Surrogate-model predictions

We ran ML-estimated HSE06 on Nb on Mg's site next to Zn on Mg's site in rock-salt MgO (remark: shallow levels aren't counted) and found that its +3/+2 thermodynamic level (from VBM) is 2.58 eV.